Estimates, from a fitted model

For each compound: ML-estimated formation enthalpy [eV/atom]; ML-estimated melting point [K]; ML-estimated shear modulus [GPa]; ML-estimated compression modulus [GPa]
AsRu7 | -0.06, 2060, 140, 282
P63/mmc YAl4 | -0.36, 1326, 37, 79
HfCeO4 | -3.80, 2449, 90, 199
Ti4Te3 | -0.78, 1647, 28, 47.7
Cs0.78Li0.22Ru4O8 | -1.25, 1497, 50, 144
TlI3 | -0.34, 487, 5.8, 10.3
Pt16GaTa4 | -0.60, 1968, 100, 273
Eu5O9 | -3.19, 2357, 62, 162
PtNa2Br6 | -1.02, 676, 6.4, 15.6
R-3m Sn2Rb2Te3 | -0.67, 864, 9, 14.9
Pnma FeO6 | -0.42, 311, 10, 14.4
Fe6RuGe6 | -0.14, 1263, 70, 158
MgGeS3 | -0.97, 1113, 27, 48.0
GaCsH4 | -0.25, 469, 5.2, 9.2
RuCuCr2TaO8 | -2.07, 1754, 77, 172
Lu4Ru3O12 | -2.61, 2036, 80, 200
TbSr2 | 0.04, 1045, 8, 17.3
Sr2C | -0.01, 1371, 15, 32.3
Cs2KLuCl6 | -2.51, 1169, 10, 19.6
InLi3F6 | -3.03, 1085, 30, 52
Sr3N2 | -0.70, 1527, 27, 61
Mn0.08Mg0.92F2 | -3.81, 1381, 53, 103
P63/mmc Br2O5 | 0.06, 379, 12, 17.2
AgKTe | -0.70, 1091, 14, 25.7
Pnma PrErO3 | -3.83, 2417, 73, 152
SiF3 | -3.02, 272, 8.0, 11.1
Cs2TaF6 | -3.28, 897, 10, 20.2
Zn2.73Al0.126In0.054N2 | -0.23, 1578, 63, 148
NbAl0.36Cu1.64 | -0.16, 1459, 76, 168
MgSbF7 | -2.87, 874, 26, 25.7
Cs2Se | -1.32, 919, 5.8, 13.8
Pt2InDy | -0.93, 1888, 42, 127